## KNaSb2Se4 (P1)
ML-r2SCAN+rVV10 results
remark: without LO-TO splitting
ω_max(Γ): 236 cm^-1

## Ti17.8Sn12.5Zn4.5O65.2 glass
ML-r2SCAN meta-GGA results
remark: a learned potential made the glass
static k value: 20.7